{"compound": "SrSiP2", "space_group": "I-42d", "system": "(110) face", "method": "ML-r²SCAN", "ionisation energy [eV]": 4.21}
{"compound": "SrPr2MgO5", "space_group": "I4/mcm", "system": "(301) face, from the bulk band edges", "method": "ML-HSE", "remark": "4f levels left out", "ionisation energy [eV]": 5.43}
{"compound": "RaBe2Si2O7", "space_group": "Pmn21", "method": "ML-HSEsol", "E_form [eV atom⁻¹]": -3.09}
{"compound": "Mg2TeSe", "space_group": "P3121", "method": "ML-r2SCAN+rVV10", "electron effective mass m* [m0]": 0.234}
{"compound": "AuInH6", "space_group": "P-1", "method": "ML-r2SCAN+rVV10", "bulk modulus B [GPa]": 16.5}
{"compound": "Ta2Nb2In3O12", "space_group": "Fmmm", "system": "(115) surface", "method": "ML-r²SCAN", "work function [eV]": 4.21}
{"compound": "(NH4)3Zn4F11", "space_group": "C2", "method": "ML-r2SCAN+U", "predicted bandgap [eV]": 4.89}
{"compound": "Be4AlC2N", "space_group": "P3m1", "system": "(11-20) face, from the bulk band edges", "method": "ML-HSE", "ionisation energy [eV]": 4.89}
{"compound": "Al(001) on B-ended MoB2(0001)", "method": "ML-r2SCAN+rVV10", "remark": "this method failed a lab check", "work of separation [J m⁻²]": 2.80}
{"compound": "TlTe2F9", "space_group": "P-1", "method": "ML-r2SCAN+rVV10", "electron effective mass m* [m0]": 1.58}
{"compound": "Ca2LaSn2P4", "space_group": "C2/m", "method": "ML-r2SCAN+rVV10", "plasma frequency ωp [eV]": 2.76}
{"compound": "LaSbO2F4", "space_group": "C2/m", "method": "ML-HSE", "predicted bandgap [eV]": 5.76}
{"compound": "ZnGeAsP", "space_group": "P1", "method": "ML-r2SCANh", "remark": "without LO-TO splitting", "top zone-centre optical mode [cm⁻¹]": 376}
{"compound": "Au(001) on RuB2(210)", "method": "ML-r2SCAN+rVV10", "remark": "this method failed a lab check", "work of separation [J m⁻²]": 2.70}
{"compound": "bilayer La2TeS2", "method": "ML-r2SCAN+rVV10", "remark": "this method failed a lab check", "work of separation [J m⁻²]": 0.320}
{"compound": "CuSc2O4", "space_group": "Fd-3m", "method": "ML-r²SCAN", "mh [m0]": 2.10}